{"compound": "AlAs(110) contacted by Sn4As3", "method": "ML-DFT-r2SCAN", "interface energy [J m⁻²]": 0.73}